ML-r²SCAN+rVV10 with HSE06 band edges gives P4/mmm MnIr(110) on I-42m Cu2ZnGeS4(110) (remark: this method failed a lab check) an electron barrier of 0.73 eV. ML-r²SCAN+rVV10 with HSE06 band edges gives ZrH2 (101) [I4/mmm] deposited on GeTe (100) [Fm-3m] (remark: this method failed a lab check) an electron barrier of 0.18 eV. ML-r²SCAN+rVV10 with HSE06 band edges gives I4/mcm Ta2Si(112) on Fm-3m BaO(100) (remark: this method failed a lab check) an electron barrier of 0.03 eV. ML-r²SCAN+rVV10 with HSE06 band edges gives Fm-3m Pb(111) on P4/nmm LaCuOS(001) (remark: this method failed a lab check) an electron barrier of 1.99 eV.